N(O) in zinc monoxide [#186] (under the most favorable growth conditions for the defect) was studied in ML-r2SCAN with HSE06 band edges (remark: further charges may be stable), where its formation energy with Fermi level in mid gap equals 2.41 eV. Er16Co3Rh3Pt42 [R3m] was studied in ML-DFT-r2SCAN (remark: 4f levels left out), where its estimated band gap equals 0.00 eV. Within ML-r2SCAN+rVV10, amorphous Hf93La7 oxynitride with 25% N (remark: a learned potential made the glass) is found to have a formation energy of -3.21 eV/atom. Within ML-DFT-r2SCAN, HfSbTe (201) [#129] is found to have a work function of 4.43 eV. cubic InP(110)/cubic Cu(111), lattice match 3 was studied in ML-r2SCAN+rVV10 (remark: this method failed a lab check), where its work of separation equals 1.90 J/m². Within ML-r2SCAN+rVV10 with HSE06 band edges, Ni(111)/single-layer PdSe₂ (remark: this method failed a lab check) is found to have an electron barrier of 1.03 eV. Within ML-DFT-r2SCAN, Cu₂PbS₃ (010) [#36] is found to have a surface energy of 0.28 J/m2. Within ML-DFT-r2SCAN, Sc₅CuLuO₁₀ [#2] is found to have a bulk modulus of 166 GPa. Within ML-DFT-r2SCAN, silver antimony diselenide [#15] is found to have an estimated band gap of 0.96 eV. Within ML-HSE06+SOC, Al₀.₅₆₂₅Ga₀.₄₃₇₅As₀.₈₁₂₅P₀.₁₈₇₅/In₀.₅Al₀.₅As₀.₆₂₅Sb₀.₃₇₅, coherently strained to (001)-oriented InP (remark: this method failed a lab check) is found to have a hole barrier from the first layer into the second of -0.42 eV. YNiIrSb2 [I-4m2] was studied in ML-DFT-r2SCAN, where its formation energy equals -0.55 eV/atom. amorphous (In₂O₃)₀.₂₉₄(Ga₂O₃)₀.₂₁₈(Al₂O₃)₀.₁₆₈(WO₃)₀.₃₁₉ was studied in ML-r2SCAN+rVV10 (remark: a learned potential made the glass), where its density equals 5.85 g/cm³. AuZn₆Sb [#225] was studied in ML-DFT-r2SCAN, where its estimated band gap equals 0.00 eV. amorphous Ge₁₅Si₁₈Te₅₄Se₁₃ was studied in ML-r2SCAN+rVV10 (remark: a learned potential made the glass), where its Young's modulus equals 17.7 GPa. BaSc₂Sb (001) [#141] was studied in ML-RPBE, where its adsorption energy of H by RPBE equals -0.49 eV. Within ML-DFT-r2SCAN, amorphous (SrO)₀.₇₅₆(SiO₂)₀.₁₃₅(TiO₂)₀.₀₇₃(Ta₂O₅)₀.₀₃₆ (remark: a learned potential made the glass) is found to have a formation energy of -3.12 eV/atom.